Estimated by a model fitted to DFT

* tetragonal ZrS(001) covered by tetragonal Ti$_2$N(111): ML-r2SCAN+rVV10 ideal work of separation 2.33 J/m2
* defect chalcopyrite ZnIn$_2$Te$_4$(001) covered by orthorhombic BaSiO$_3$(001): ML-r2SCAN+rVV10 ideal work of separation 0.59 J/m2
* Ia-3 Pr2O3(110) on Pnma GdScO3(100): ML-r2SCAN+rVV10 ideal work of separation 1.69 J/m2
* hexagonal Ru(0001) covered by cubic Ca(100): ML-r2SCAN+rVV10 ideal work of separation 2.4 J/m2
* Pmc21 AlInN2(010) [wurtzite (10-10)] on P2/c GdTaO4(001): ML-r2SCAN+rVV10 ideal work of separation 1.45 J/m2
* Cmc21 Si2N2O(100) on P21 Te2O5(001): ML-r2SCAN+rVV10 ideal work of separation 3.44 J/m2
* tetragonal Ba$_3$SiO$_5$(001) covered by tetragonal WSi$_2$(001): ML-r2SCAN+rVV10 (remark: this method failed a lab check: work of separation) ideal work of separation 1.56 J/m2
* Zn(0001) on a Hf-terminated SrHfO$_3$(101) substrate: ML-r2SCAN+rVV10 (remark: this method failed a lab check: a work of adhesion's change between two substrates) ideal work of separation 0.83 J/m2
* tetragonal ZrS(001) covered by pyrite-type CuS$_2$(100): ML-r2SCAN+rVV10 ideal work of separation 0.81 J/m2
* hexagonal Ru(0001) covered by hexagonal Ti(10-10): ML-r2SCAN+rVV10 ideal work of separation 5.5 J/m2
* P63/mmc Co(0001) on Cmc21 Al4CO4(110): ML-r2SCAN+rVV10 (remark: this method failed a lab check: work of separation) ideal work of separation 0.86 J/m2
* cubic DyH$_2$(111) covered by hexagonal Co(0001): ML-r2SCAN+rVV10 ideal work of separation 2.4 J/m2